# Predictions of a model fitted to DFT for real and hypothetical materials (not first-principles results)

With ML-HSE06 with spin–orbit coupling, we obtain for the junction between SnGe (Ge content 75%) and ZnMgSe (Zn content 93.75%), (001) orientation, at the in-plane lattice constant of GaAs (remark: this method failed a lab check) a conduction band step from Sn0.25Ge0.75 to Zn0.9375Mg0.0625Se of 0.2 eV.
Calculations on a native ytterbium interstitial (Yb(i)) in O3 Pa1 Yb1 (Pnma, no. 62) with ML-r²SCAN with HSE06 band edges (remark: further charges may be stable) yield a transition level ε(+1/0) measured from the VBM of 1.3 eV.
Calculations on the (001) surface of Sr2LuGaSe5 (Cmc21) (from the bulk band edges) with ML-HSE06 hybrid DFT yield an ionization potential (IP) of 5.8 eV.
With ML-r2SCAN meta-GGA, we obtain for Ge1 Hf3 (Cmcm, no. 63) a ΔEf of -0.5 eV per atom.